ML-r2SCAN+rVV10 gives the CeTlP$_2$S$_6$ (11-1) surface [P2$_1$/c] an ionization potential (IP) of 5.2 eV.

ML-r2SCAN+rVV10 gives the ordered Sr$_{0.5}$Ca$_{0.5}$AgF$_3$ (100) surface [P2$_1$/c] an ionization potential (IP) of 6.2 eV.

ML-r2SCAN+rVV10 gives the HfNiO$_3$ (0001) surface [R-3] an ionization potential (IP) of 5.5 eV.

ML-r²SCAN predicts that the (001) surface of CaGaF5 [C2/c] has an ionization potential (IP) of 9.1 eV.

ML-r²SCAN predicts that the Mg$_3$B$_7$O$_{13}$S (112) surface [I-4c2] has an ionization potential (IP) of 6.0 eV.

ML-r²SCAN predicts that the (112) surface of Ba2Te5 [C2/m] has an ionization potential (IP) of 4.4 eV.

ML-r²SCAN predicts that the Cd$_2$MgTe$_2$S (100) surface [Cmc2$_1$] has an ionization potential (IP) of 6.0 eV.

ML-r²SCAN gives the Mo$_2$ZrO$_8$ (11-26) surface [R-3m] an ionization potential (IP) of 8.6 eV.